Machine-learning estimates for materials that may not exist.

We ran ML-r2SCAN on ScPd7Sb2 in I4/mmm and found that its ρ × λ (best axis) is 19.0 ×10⁻¹⁶ Ω m².
We ran ML-r2SCAN on TiCuAg in P4/nmm and found that its ρ × λ (best axis) is 14.6 ×10⁻¹⁶ Ω m².
We ran ML-r2SCAN on NiPd$_{2}$Au in R$\bar{3}$m and found that its ρ × λ (best axis) is 8.1 ×10⁻¹⁶ Ω m².
We ran ML-r2SCAN on CrRu$_{2}$ in Cm and found that its ρ × λ (best axis) is 9.4 ×10⁻¹⁶ Ω m².
When Sc$_{4}$Ni$_{5}$Zn in P4/mmm is calculated with ML-r2SCAN, the ρ × λ (best axis) is 8.4 ×10⁻¹⁶ Ω m².
When Ba$_{6}$PdSi$_{2}$ in P$\bar{3}$1m is calculated with ML-r2SCAN+rVV10, the ρ × λ (best axis) is 50.5 ×10⁻¹⁶ Ω m².
When SrLa$_{4}$YBi$_{8}$Pd$_{6}$ in C2/m is calculated with ML-r2SCAN+rVV10, the ρ × λ (best axis) is 26.7 ×10⁻¹⁶ Ω m².
We ran ML-r2SCAN on Sr6Pd2Ga in Immm and found that its ρ × λ (best axis) is 35.2 ×10⁻¹⁶ Ω m².
We ran ML-r2SCAN on Hf$_{4}$Ga$_{3}$Cu$_{5}$B$_{4}$Ru$_{2}$ in P4mm and found that its ρ × λ (best axis) is 18.4 ×10⁻¹⁶ Ω m².
We ran ML-r2SCAN on La4AsPSe2 in P2/m and found that its ρ × λ (best axis) is 20.2 ×10⁻¹⁶ Ω m².
When Sr$_{7}$Sn$_{6}$As$_{3}$Pb$_{6}$ in C2/m is calculated with ML-r2SCAN+rVV10, the ρ × λ (best axis) is 30.6 ×10⁻¹⁶ Ω m².
We ran ML-r2SCAN on Sc$_{5}$PdCu$_{4}$ in P4/mmm and found that its ρ × λ (best axis) is 9.4 ×10⁻¹⁶ Ω m².
We ran ML-r2SCAN on Nb$_{5}$In$_{3}$ in C2/m and found that its ρ × λ (best axis) is 17.6 ×10⁻¹⁶ Ω m².
When La$_{2}$IrPd$_{3}$Ge$_{4}$ in P4mm is calculated with ML-r2SCAN, the ρ × λ (best axis) is 10.4 ×10⁻¹⁶ Ω m².
We ran ML-r2SCAN+rVV10 on Ba$_{2}$BiAs in Cmcm and found that its ρ × λ (best axis) is 217 ×10⁻¹⁶ Ω m².
We ran ML-r2SCAN on Ba3Y3C4 in I41/amd and found that its ρ × λ (best axis) is 39.2 ×10⁻¹⁶ Ω m².